Estimates, from a fitted model

compound | ML-estimated thermal conductivity κ [W/(m K)]
Hg0.93Fe0.07Te (mercury iron telluride) = 0.86
Y3Fe2Nd3O12 (yttrium iron neodymium oxide) = 3.51
Sm(InS2)3 = 1.04
Cu0.6Ga1.65Se2.4 (copper gallium selenide) = 3.81
YbLi2YF8 = 2.94
NdSc0.855P0.045Sb = 4.37
Cs2Li10LaAs5 (cesium lithium lanthanum arsenide) = 1.41
NaBiTe1.94S0.06 = 0.56
Co3Sb4Mo3 = 4.07
Hg0.43Mg0.57Se (mercury magnesium selenide) = 0.93
Ba2HgS3 = 0.71
I0.01CuBr0.99 = 1.08
Na9Tl3P4Se15 = 0.499
FeCrO2 (iron chromium oxide) = 6.5
ClBO2 = 5.4
RbInTe2 (rubidium indium telluride) = 0.94
GeCd8Sn3 = 22.6
Ge2Ru = 6.1
YSbAu = 1.95
AsCoGa = 13.4
Zr2NiO5 (zirconium nickel oxide) = 4.06
W0.95Te0.05O3 = 7.2
AlCoO3 (aluminum cobalt oxide) = 11.4
Nb0.9Ta0.1As (niobium tantalum arsenide) = 8.5
VZnSi = 10.6
Al0.1425Ga0.8075Se = 7.6
Ti3Ni3Te4 (I-43d) = 2.30
LiCdSb = 3.12
Ca0.9Na0.1Fe2As2 (calcium sodium iron arsenide) = 2.76
CrSbTe3 = 1.07
TbHfGe (terbium hafnium germanide) = 9.2
Dy5Na2 intermetallic = 7.6